The numbers that follow are not calculations or measurements: all are machine-learned estimates of what the specified method would give. Some random noise has been added.

The value we adopt for the ML-estimated HSE pair binding energy for neutral defects (positive = bound) of Sn_Si–Sb_C in 4H-SiC is -0.46 eV.
The ML-estimated HSE number for the binding energy (positive if they attract) (between neutral defects) of the Sb_Zn-Bi_S associate in zinc-blende ZnS (F-43m, No. 216) is about 3.5 eV.
Applied to the titanium–bromine complex ($\mathrm{Ti_{i}}$–$\mathrm{Br_{O}}$) in Mg1 O1, ML-estimated HSE gives the E$_b$ (> 0 is attractive) for neutral pair from neutral constituents as 0.1 eV.
The ML-estimated HSE result for the binding energy E<sub>b</sub> for neutral defects (positive means attraction) of the vacancy–Cr complex (V<sub>In</sub>–Cr<sub>In</sub>) in bixbyite indium(III) oxide (Ia-3) is 2.6 eV.
What does ML-estimated HSE give for the E$_{b}$ (neutral defects, positive means attraction) of the titanium–antimony complex (Ti$_{\mathrm{i}}$–Sb$_{\mathrm{O}}$) in corundum (Al$_{2}$O$_{3}$)? about 5.76 eV.
Evaluating the association energy (neutral pair from neutral constituents, energy released on pairing) for Co on Zr's site next to Sr on Zr's site in ZrSiO4 (I41/amd) with ML-estimated HSE gives 0.2 eV.
The table lists the ML-estimated HSE binding energy (neutral defects, positive if bound) for a H–Sn defect pair (H_C–Sn_Si) in 3C-silicon carbide as about 1.6 eV.
System: Re on Hf's site next to interstitial Ti in HfO2 (Pca21); functional: ML-estimated HSE; E$_b$ (isolated defects minus complex) for neutral defects: about 5.8 eV.
Modelling N occupying one Se site and the Sn-on-W substitution side by side in 1L-WSe2 (remark: all defects neutral) with ML-estimated HSE, one finds that the defect-defect binding energy is 0.87 eV.
For reference, the ML-estimated HSE binding energy E_b (neutral pair from neutral constituents, positive if bound) for the Hf(i)–Ta(i) center in 4H-SiC is about 2.4 eV.
With exchange and correlation described by ML-estimated HSE, the E_b (positive means attraction) for neutral defects for the complex formed by Br at the O position and C at the O position (Br_{O}–C_{O}) in beta-gallia is 1.6 eV.
For the Scᵢ–Mn_In center in ZB InP, we find the ML-estimated HSE binding energy (positive if they attract) (between neutral defects) to be 1.36 eV.
This section concerns Ga on Si's site next to O on C's site in 3C-SiC (F-43m), whose binding energy of the complex (neutral defects, positive means attraction) in ML-estimated HSE is about 2.69 eV.
